Estimates for ideal, clean interfaces

ML-estimated r²SCAN+rVV10 gives KO (110)/cubic C (100) a work of interfacial separation of 0.9 J m-2.
ML-estimated r²SCAN+rVV10 predicts that Fm-3m KF(100) on P-43m Cu3TaS4(100) has a work of interfacial separation of 0.6 J m-2.
ML-estimated r²SCAN+rVV10 gives TbHg (110)/FeSi (100) (remark: this method failed a lab check: work of separation) a work of interfacial separation of 3 J m-2.
ML-estimated r²SCAN+rVV10 gives NdSe (100)/ZrGe2 (010) a work of interfacial separation of 2 J m-2.
ML-estimated r²SCAN+rVV10 gives Fm-3m NiSi2(110) on P31c Si3N4(10-10) (remark: this method failed a lab check: work of separation) a work of interfacial separation of 2.4 J m-2.
ML-estimated r²SCAN+rVV10 predicts that Sb (0001)/BaAgSb (0001) (remark: this method failed a lab check: work of separation) has a work of interfacial separation of 0.4 J m-2.
ML-estimated r²SCAN+rVV10 gives BaAg2 (011)/Cs (110) a work of interfacial separation of 0.4 J m-2.
ML-estimated r²SCAN+rVV10 predicts that R-3m CuInO2(01-12) on P-4m2 InGaP2(100) [zincblende (110)] has a work of interfacial separation of 0.7 J m-2.
ML-estimated r²SCAN+rVV10 gives P213 PdGa(111) on R-3m RbHoS2(0001) (remark: this method failed a lab check: work of separation) a work of interfacial separation of 0.5 J m-2.
ML-estimated r²SCAN+rVV10 predicts that TiTc (111)/Cu (100) has a work of interfacial separation of 3.4 J m-2.
ML-estimated r²SCAN+rVV10 gives Nb3Ge (111)/TiRe (111) a work of interfacial separation of 6.4 J m-2.
ML-estimated r²SCAN+rVV10 predicts that the interface between Al (001) and α-MoB-structured WB (110) (remark: this method has passed no lab check, and failed one on pairs that react) has a work of separation (WoS) of 2.9 J m-2.